CoPtSi4 (R-3m) by ML-r2SCAN -> vib. free energy (298 K) 19 meV atom⁻¹
Rb2Ag6Hg3Se4I10 (P-1, #2) by ML-r²SCAN+rVV10 -> vib. free energy (298 K) -88 meV atom⁻¹